These calculated values have been blurred a little, so none is exact

## polar orthorhombic HfO2, Mg on Hf's site next to Y on Hf's site
approximate HSE06 results
distance of the -1/-3 level below the conduction band: 4.55 eV

## BAs, diffusing Ar interstitials in the 0 charge state, zinc-blende
approximate r2SCAN results
long-range migration barrier (in all three dimensions): 1.54 eV

## HfZrO4, H in interstitial configuration, q = +1, ordered ferroelectric
approximate HSE06 results
kinetic barrier to long-range diffusion (within the (0 1 0) plane): 0.64 eV

## 4H-SiC, Si monovacancy paired with an empty Si lattice site at nearest-neighbour distance
approximate HSE06 results
remark: v_Si–v_Si(-1) can rearrange into a lower defect; the host may rearrange around v_Si–v_Si(-1); v_Si can rearrange into a lower defect
binding energy (positive if they attract) (v_Si(-1) + v_Si(0) → v_Si–v_Si(-1)): 0.49 eV

## rutile GeO2, complex of Sb at a Ge site and the O vacancy
approximate HSE06 results
remark: at or just beyond a band edge in HSE06
depth of the +1/0 level below the CBM: -0.24 eV

## diamond cubic Si, complex of N replacing a Si atom and substitutional Zn on the Si sublattice
approximate HSE06 results
charge-neutral pair binding energy: 2.81 eV

## CaF2 (Fm-3m), Pd interstitial carrying total charge +2, fluorite-type, unpaired electrons: 2
approximate r2SCAN results
remark: r2SCAN's barrier changed by -0.37 eV from the smaller supercell to the larger, so it may not be converged in the cell's size
migration barrier (in all three dimensions): 2.44 eV

## beta-Si3N4, N vacancy beside a Ge atom occupying a Si site
approximate HSE06 results
binding energy for Ge_Si(0) + v_N(0) → Ge_Si–v_N(0): 1.32 eV

## bulk 2H-WS2, interstitial Hf atom in charge state 0
approximate r2SCAN results
remark: In r2SCAN a form with the displaced host atom further from the guest, or the host further rearranged, lies up to 0.2 eV below the lowest compact form; If the spin changes on the way, to 2 unpaired electrons, the barrier in r2SCAN could be as low as 0.64 eV; If the spin changes on the way, to 2 unpaired electrons, the barrier in HSE06 could be as low as 0.69 eV
migration barrier (within the (0 0 1) plane): 0.94 eV

## Al2O3 (C2/m), Mn atom at an interstitial site, q = +2, θ-phase, unpaired electrons: 5
approximate r2SCAN results
rate-limiting migration barrier (along [0 1 0]): 0.66 eV

## diamond-cubic Ge (Fd-3m), complex of Sn replacing a Ge atom and a vacancy on the Ge site
approximate HSE06 results
binding energy at E_F = mid-gap: 1.45 eV

## GaN (P63mc), interstitial arsenic diffusion, wurtzite, charge -1
approximate r2SCAN results
remark: In r2SCAN a form with the displaced host atom further from the guest, or the host further rearranged, lies up to 0.3 eV below the lowest compact form
migration barrier (within the (0 0 1) plane): 2.16 eV

## beta-Ga2O3, In substituting for Ga and the Zn-on-Ga substitution on neighbouring sites
approximate HSE06 results
transition level above valence band (+1/0): 0.83 eV

## cubic diamond (C), germanium substituting for carbon paired with a C_i interstitial
approximate HSE06 results
binding energy with pair and constituents neutral: 1.34 eV

## monoclinic ZrO2, nearest-neighbour configuration of a single Sr atom replacing Zr and one Nb atom in place of a host Zr atom
approximate HSE06 results
transition level for -2/-3 relative to the VBM: 4.8 eV

## zinc-blende InP, 1NN complex of the Mg-on-In substitution with substitutional Sn on the In site
approximate HSE06 results
complex binding energy with E_F at mid-gap: 0.31 eV

## garnet Y3Al5O12, diffusing As interstitials carrying total charge -1
approximate r2SCAN results
remark: In r2SCAN a form with the displaced host atom further from the guest, or the host further rearranged, lies up to 0.4 eV below the lowest compact form; The lowest form's or the saddle's largest moves, in the smaller cell and then in HSE06, add up to over 0.8 Å, so HSE06's value is less sure
diffusion barrier (in all three dimensions): 1.36 eV

## α-quartz SiO2, Hf on Si's site next to a vacancy of Si
approximate HSE06 results
remark: the host may rearrange around Hf_Si–v_Si(-1); Hf_Si–v_Si can rearrange into a lower defect
thermodynamic charge transition level (0/-1) from the valence band: 2.85 eV

## rutile TiO2, interstitially diffusing As in charge state +5
approximate HSE06 results
remark: The test that the top is a first-order saddle didn't settle
migration barrier (along [0 0 1]): 0.17 eV

## hexagonal La2O3, Hf on La's site next to Si on La's site
approximate HSE06 results
remark: the host may rearrange around Hf_La–Si_La(0)
fixed-charge binding energy for Hf_La(+1) + Si_La(-1) → Hf_La–Si_La(0): 0.72 eV

## crystalline InGaZnO4, with Ga and Zn ordered in rows, interstitial W atom, q = +4
approximate r2SCAN results
remark: In r2SCAN a form with the displaced host atom further from the guest, or the host further rearranged, lies up to 0.8 eV below the lowest compact form
energy barrier for diffusion (excluding formation) (along [0 1 0]): 1.16 eV

## bixbyite Y2O3, nearest-neighbour configuration of a vacant O site and a single Y vacancy
approximate HSE06 results
remark: the host may rearrange around v_O–v_Y(+3); the host may rearrange around v_Y(+1)
binding energy (positive if they attract) (v_O(+2) + v_Y(+1) → v_O–v_Y(+3)): 1.19 eV

## bixbyite In2O3, Mo on In's site next to interstitial O
approximate HSE06 results
charge-conserving binding energy for Mo_In(+1) + O_i(0) → Mo_In–O_i(+1): 2.14 eV

## h-BN, C on N's site next to Mg on B's site
approximate HSE06 results
+1/0 level, VBM-referenced: 0.52 eV

## rhombohedral LaAlO3, N_O-V_Al complex
approximate HSE06 results
transition level above valence band (+2/+1): 1.88 eV

## WSe2, substitutional S on the Se sublattice diffusing with a Se vacancy in the 0 charge state, bulk 2H
approximate HSE06 results
long-range migration barrier (within the (0 0 1) plane): 3.1 eV

## MgO (Fm-3m), diffusing P interstitials in charge state +3, rock-salt
approximate HSE06 results
diffusion barrier (in all three dimensions): 2.12 eV

## zinc-blende GaSb, mobile interstitial Cl with charge -1
approximate r2SCAN results
rate-limiting migration barrier (in all three dimensions): 0.98 eV

## 2H-MoS2, C on S's site next to Cl on S's site
approximate HSE06 results
binding energy (positive if they attract) (Fermi level at mid-gap): 0.85 eV

## ZB GaAs, Be on Ga's site next to Ga on As's site
approximate HSE06 results
pair binding energy for a Fermi level at mid-gap: 0.15 eV

## Si2N2O (Cmc21), C_N with a neighbouring V_N [0], orthorhombic
approximate r2SCAN results
energy barrier for diffusion (excluding formation) (along [0 0 1]): 5.43 eV